Neural-network predictions for known or invented materials.

1. Zn2SiNi2GeTe8 (Pmm2): ML-r2SCAN+rVV10 Drude plasma energy ħΩ_p 1.72 eV
2. CaCu3Si2 (P6/mmm): ML-DFT (r2SCAN) estimated band gap 0.00 eV
3. Bi2ZrO5 (P-4): ML-hybrid DFT (HSE06) estimated band gap 3.06 eV
4. Sr10(VO4)6Se (P-3): ML-DFT (r2SCAN) mean linear CTE at 300 K 12.4 ppm/K
5. LiGaGe (P63mc), Ga migration by the vacancy mechanism, path: the easiest: ML-r2SCAN on a learned potential's paths diffusion energy barrier 0.99 eV
6. Pb(001) coating on HfN(001): ML-r2SCAN+rVV10 (remark: this method failed a lab check) ideal work of separation (W_sep) 1.39 J/m^2
7. NiAg3Zn6 (I4/mmm): ML-DFT (r2SCAN) estimated band gap 0.00 eV
8. interface between Sc3CoC4 and Si(001), with Te segregation: ML-r2SCAN with HSE06 band edges (remark: this method failed a lab check) electron Schottky barrier 0.24 eV
9. Ti44W25Cu11Ga20 glass: ML-DFT (r2SCAN) (remark: a learned potential made the glass) per-atom formation energy -0.01 eV atom⁻¹
10. Cd2SeS (P-4m2), C on S's site: ML-hybrid DFT (HSE06) (remark: further charges may be stable) E(-/0) - E_VBM 1.17 eV
11. amorphous 76.1SiO2–8.7P2O5–15.2SrO (mol%): ML-r2SCAN with HSE06's shift (remark: a learned potential made the glass; this method failed a lab check) estimated optical band gap (Tauc) 7.06 eV
12. Ca2PdIr3Sb4 (I4mm): ML-hybrid DFT (HSE06) estimated band gap 0.00 eV
13. Gd2Sc2GaAl3O12 (P-1): ML-hybrid DFT (HSE06) ε∞ 3.77
14. Y5Co19P12(10-10) surface (P-62m): ML-DFT (r2SCAN) vacuum work function 3.75 eV
15. GdSc3O6 (R3): ML-DFT (r2SCAN) mh 3.4 m0
16. amorphous Si53Al43Fe4 oxide: ML-hybrid DFT (HSE06) (remark: a learned potential made the glass) estimated band gap including tail states 5.17 eV